Please note that all values here are machine-learned estimates of the indicated method's results, not actual calculations or measurements. Some random noise has been added.

In ML-r²SCAN+rVV10, the film-substrate work of separation (including relaxation, with the impurity remaining on the surface where it is more stable) associated with In(101)/rhombohedral MoB2-type MoB2(10-14) with 11.8 atoms/nm² of titanium between film and substrate (remark: this method has passed no lab check, and failed one on pairs that react) is about 3.2 J m-2.
According to ML-r²SCAN+rVV10, the relaxed adhesion energy (work per area to split the interface, minimized over which surface keeps the impurity) for the Sb(0001)/Mo-terminated cubic perovskite-type SrMoO3(001) boundary decorated with a sheet density of 7.2e14 hydrogen atoms per cm² (remark: this method has passed no lab check, and failed one on pairs that react) equals 0.6 J m-2.
Turning to the Ni(001)/TiO2-terminated cubic perovskite-type SrTiO3(001) stack with manganese at 0.62 monolayer coverage between the layers (remark: not checked against measurements), the ML-r2SCAN work of separation (relaxed, with the impurity staying on whichever surface gives the lower energy) amounts to 2.60 J m-2.
Result for Ir(111) on A-type sesquioxide-type La2O3(0001) with chlorine impurities at 5.6e14 cm⁻² between them (remark: not checked against measurements), ML-r2SCAN level, relaxed work of adhesion: 0.7 J m-2.
The ML-r2SCAN functional places the interfacial work of separation for SiO2(101) (α-cristobalite type) covered first with chromium at a coverage of 0.25 ML and then with Co(0001) (remark: not checked against measurements) at 0.5 J m-2.
For the Ag(001)/Ta-terminated TaN(0001) (ε-TaN type) stack with fluorine at a coverage of 0.20 ML between the layers (remark: not checked against measurements), the relaxed separation energy per unit area at the ML-r2SCAN level of theory is 2.2 J m-2.
The table lists the ML-r²SCAN+rVV10 work of separation for an interface holding 1.4e15 atoms/cm² of fluorine between Ni(001) and Ga2O3(010) (β-gallia type) (remark: this method failed a lab check: a work of adhesion's change between two substrates) as about 0.42 J m-2.
Modelling a film of V(110) on Mn5Si3-type Ti5Si3(10-10) with a sheet density of 7.9e14 chromium atoms per cm² at the interface (remark: this method has passed no lab check, and failed one on pairs that react) with ML-r²SCAN+rVV10, one finds that the work of separation is about 4.1 J m-2.
ML-r2SCAN puts the interfacial work of separation (both surfaces relaxed, impurity retained by the one that binds it more strongly) for Re(0001)/CrB-type VB(111) with 3.8e14 titanium atoms per square centimetre between film and substrate (remark: not checked against measurements) at 4.08 J m-2.
Going by ML-r2SCAN, the relaxed work of separation (impurity left on the energetically preferred surface) for delafossite-type PtCoO2(01-12) coated with Ir(111), with an amount of aluminum equivalent to 0.42 ML at the boundary (remark: not checked against measurements) should be about 2.52 J m-2.
Turning to the Mg(0001)-on-rock salt-type LiF(110) interface carrying chlorine impurities at 1.3e15 cm⁻² (remark: this method failed a lab check: a work of adhesion's change between two substrates), the ML-r²SCAN+rVV10 relaxed separation energy per unit area amounts to 0.5 J m-2.
Within ML-r2SCAN, the interfacial work of separation (both surfaces relaxed, impurity retained by the one that binds it more strongly) for an interface holding 0.22 ML of zirconium between Ta(110) and ZrO2(101) (tetragonal zirconia type) (remark: not checked against measurements) comes to 0.64 J m-2.
In the ML-r2SCAN description of Ir(111)/TaN(001) (rock salt type) with 13.5 atoms of boron per square nanometre between film and substrate (remark: not checked against measurements), the work of separation is 3.0 J m-2.
The ML-r2SCAN result for the interfacial work of separation (both surfaces relaxed, impurity retained by the one that binds it more strongly) of the Rh(111)/rhombohedral perovskite-type LaAlO3(10-10) junction incorporating 6.4 atoms/nm² of hydrogen (remark: not checked against measurements) is about 0.7 J m-2.
The ML-r²SCAN+rVV10 number for the work of adhesion (energy per area to part the interface into relaxed surfaces, leaving the impurity where the energy is lower) of a layer of Tl(0001) on a substrate of rock salt-type TiC(001) with 1.3e15 carbon atoms per square centimetre sandwiched between them (remark: this method has passed no lab check, and failed one on pairs that react) is 1.4 J m-2.
